At the ML-r2SCAN level, Ba3Al4Zn8Si9 (space group P312, No. 149) shows an enthalpy of formation of -0.2 eV per atom.
According to an ML model of the study of adsorption in HSE06 (starting from r2SCAN's structures), the (110) surface of CaCo2Ga2 (space group I4/mmm) has a HSE06 adsorption energy of H of -0.7 eV.
At the ML-r2SCAN+rVV10 level, a-Hf23.9Y14O48.4N13.7 (remark: a learned potential made the glass) shows a formation energy of -3.3 eV per atom.
According to ML-r2SCAN with HSE06 band edges, a Be_B center in magnesium heptaboride (space group Imma, No. 74) (remark: further charges may be stable) has an ε(0/1+) − Ev of 0.2 eV.
At the ML-r2SCAN+rVV10 level, the (001) surface of Ga2CaSnTe2 (space group P21212) shows a surface energy of 0.5 J/m^2.
At the ML-r2SCAN level, the (010) surface of CdSiSbP (space group Cc) shows an ionization potential (IP) of 5.2 eV.
At the ML-HSE06 + spin-orbit coupling level, the In0.125Al0.5625Ga0.3125N–AlGaN (Al content 6.25%) heterointerface on ZnO(0001) (remark: this method failed a lab check) shows a valence band lineup (In0.125Al0.5625Ga0.3125N measured from Al0.0625Ga0.9375N) of -0.2 eV.
At the ML-r2SCAN+rVV10 level, Ta2Co24GeAuSe50 (space group C2, No. 5) shows a G-modulus of 28 GPa.
At the ML-r2SCAN level, an YAu/Ge (110) Schottky junction shows a specific interfacial energy of -0.2 J/m^2.
At the ML-r2SCAN level, Zr2Zn3Nb2 (space group C2/m, No. 12) shows a G-modulus of 51 GPa.
According to ML-r2SCAN with HSE06 band edges, a Lu/CdZnTe2 (110) Schottky junction (remark: this method failed a lab check) has an n-type SBH of 0.2 eV.
At the ML-r2SCAN with HSE06 band edges level, a Ge_Ga center in gallium(III) arsenide (space group F-43m, No. 216) (in the growth that favours it most) (remark: further charges may be stable) shows a defect formation energy at mid-gap of 0.3 eV.